Estimated by a model fitted to DFT

At the estimated HSE06 level, the first-neighbour pair formed by the Mn-on-Ga substitution and Be occupying one Ga site in β-Ga2O3 (remark: shallow levels aren't counted) shows a +2/+1 thermodynamic level (from VBM) of 0.36 eV.

At the ML-HSE06 level, Ga on the Mo site paired with Lu on the Mo site in 2H-MoS2 in P63/mmc shows a binding energy of the complex formed via Ga_Mo(-1) + Lu_Mo(-1) → Ga_Mo–Lu_Mo(-2) of -0.15 eV.

According to estimated HSE06, Fe on Si's site next to interstitial K in α-quartz SiO2 (remark: shallow levels aren't counted) has a E_C − ε(0/-2) of 0.58 eV.

According to ML-estimated HSE06, a single Si atom replacing Zn immediately neighbouring one P atom in place of a host Se atom in zinc-blende ZnSe has a binding energy (positive if they attract) (between neutral defects) of 2.8 eV.

According to surrogate HSE06, a complex of F at an interstitial site and a single N interstitial at nearest-neighbour separation in bixbyite In2O3 (remark: shallow levels aren't counted) has an energy of the 0/-1 transition above the valence band top of 2.5 eV.

At the ML-estimated HSE06 level, the Li_Zr-Li_Zr complex in zircon, ZrSiO4 (remark: shallow levels aren't counted) shows a thermodynamic charge transition level (-4/-6) from the valence band of 2.69 eV.

According to ML-HSE06, the Cl_Te-F_Te pair in zinc-blende CdTe in F-43m has a binding energy of the pair in charge state +2 of 0.1 eV.

At the surrogate HSE06 level, Ca on Ga's site next to Nb on Ga's site in zinc-blende GaSb in F-43m shows a neutral binding energy of 0.06 eV.

At the estimated HSE06 level, tungsten migration by the interstitial mechanism in Al2O3 in R-3c (corundum, charge +4) shows a long-range migration barrier of 4.17 eV.

At the ML-predicted HSE06 level, one Na atom in an interstitial position with one Ag atom in place of a host Si atom as its nearest neighbour in diamond cubic Si in Fd-3m (remark: shallow levels aren't counted) shows a (+1/0) level measured from the valence band maximum of 0.37 eV.

According to estimated HSE06, a Ti atom occupying a Mg site beside substitutional C on the O sublattice in MgO in Fm-3m (remark: shallow levels aren't counted) has a thermodynamic +4/+2 level above the valence band of 1.33 eV.

At the surrogate HSE06 level, Na occupying one Al site as a nearest neighbour of Ge on the Al sublattice in wurtzite AlN in P63mc shows a binding energy (positive if they attract) (Ge_Al(+1) + Na_Al(-1) → Ge_Al–Na_Al(0)) of 0.76 eV.

According to ML-estimated HSE06, Fe at an Y site paired with Zr on the Y site in bixbyite Y2O3 has a binding energy (positive if they attract) (Fermi level at mid-gap) of 0.17 eV.

According to estimated HSE06, a complex of a single O vacancy and Be at a site normally held by Si at nearest-neighbour separation in sinoite (Si2N2O) (remark: shallow levels aren't counted) has a transition level below conduction band (+1/0) of 5.92 eV.

According to estimated HSE06, interstitial Cr next to interstitial Fe in hexagonal BN (remark: shallow levels aren't counted) has a charge transition level (+1/0) below the conduction band minimum of 2.39 eV.

At the surrogate HSE06 level, As on Si's site next to interstitial Ni in zinc-blende SiGe (an ordered alloy) shows a pair binding energy at total charge +1 of 0.01 eV.